ML estimates for real and hypothetical materials (not calculations):

[ML-r2SCAN shifted to the HSE06 gap] LiSmMo2O8 (P2/c): refractive index at 589 nm = 2.1
[ML-r2SCAN shifted to the HSE06 gap] CaFrGaF6 (P-6m2): refractive index at 589 nm = 1.5
[ML-r2SCAN shifted to the HSE06 gap] CaAlPb(PO4)3 (Cc): refractive index at 589 nm = 1.8
[ML-r2SCAN+rVV10 shifted to the HSE06 gap] C6H6CdN10O2Se (P-1): refractive index at 589 nm = 1.9
[ML-r2SCAN shifted to the HSE06 gap] MnGe(SO4)2 (R-3m): refractive index at 589 nm = 1.7
[ML-r2SCAN+rVV10 shifted to the HSE06 gap] ScInTe2 (R3): refractive index at 589 nm = 4.6
[ML-r2SCAN shifted to the HSE06 gap] Cs2ZnH4 (Pnma): refractive index at 589 nm = 1.8
[ML-r2SCAN shifted to the HSE06 gap] ScNiP (F-43m): refractive index at 589 nm = 4.9